Estimated by a model fitted to DFT

formula, method, work of separation [J/m²]
half-Heusler YNiSb(100) grown on cubic MgRh2O4(100), estimated r2SCAN+rVV10, 3.97
cubic PtSn2(111) grown on cubic LaTe(100), estimated r2SCAN+rVV10, 1.19